monoclinic C5H4Br2S4 in P2_1/c, interstitial bromine (Br_i) diffusion, ion charge: -1, path: the easiest | ML-r²SCAN+rVV10 on a learned potential's paths | Em 0.55 eV
triclinic Cd15AuO8Te8 in P1, cadmium vacancy hopping, ion charge: 3, path: the easiest | ML-r²SCAN on a learned potential's paths | Em 0.71 eV
monoclinic Nd(SO4)(OH) in P2_1/c, neodymium vacancy hopping, ion charge: 2, path: the easiest | ML-HSE06 on a learned potential's paths | Em 2.84 eV
monoclinic scandium tantalum carbide (Sc2Ta2C3) in C2/m, carbon vacancy hopping, path: the easiest | ML-r²SCAN on a learned potential's paths | Em 3.86 eV
monoclinic Na2H5C9S4 in C2/m, interstitial sodium (Na_i) diffusion, ion charge: 1, path: the easiest | ML-r²SCAN+rVV10 on a learned potential's paths | Em 0.38 eV
orthorhombic scandium silicide (ScSi) in Cmcm, silicon vacancy hopping, path: the easiest | ML-r²SCAN on a learned potential's paths | Em 0.72 eV
orthorhombic scandium tantalum oxide (Sc3TaO7) in C222_1, scandium vacancy hopping, ion charge: 3, path: the easiest | ML-HSE06 on a learned potential's paths | Em 2.07 eV
triclinic copper niobium oxide (CuNbO3) in P-1, niobium vacancy hopping, ion charge: 2, path: the easiest | ML-r²SCAN on a learned potential's paths | Em 1.76 eV
cubic beryllium selenide (BeSe) in F-43m, interstitial beryllium (Be_i) diffusion, ion charge: 2, path: the easiest | ML-HSE06 on a learned potential's paths | Em 0.57 eV
hexagonal Hf in P6_3/mmc, interstitial hafnium (Hf_i) diffusion, path: the easiest | ML-r²SCAN on a learned potential's paths | Em 0.35 eV
tetragonal MnZn2 intermetallic in I4/mcm, manganese vacancy hopping, path: the easiest | ML-r²SCAN on a learned potential's paths | Em 0.90 eV
monoclinic gold aluminum nitride (AuAl7N8) in Cm, nitrogen vacancy hopping, ion charge: -3, path: the easiest | ML-HSE06 on a learned potential's paths | Em 2.21 eV